According to ML-r²SCAN with HSE06 band edges, O vacancy in In2Mo3O12 [Pbcn] (in the growth that favours it most) (remark: further charges may be stable) has a formation energy (E_F = E_g/2) of 1.39 eV.
At the ML-r²SCAN with HSE06 band edges level, Al on Be's site in MgBeSn2P4 [I-4] (in the growth that favours it most) (remark: further charges may be stable) shows a formation energy (E_F = E_g/2) of -0.01 eV.